# Estimates from a network trained on simulations (not calculations)

When Ag5Zn2 (space group C2/c) is calculated with ML-r2SCAN meta-GGA, the bulk modulus B is 103 GPa.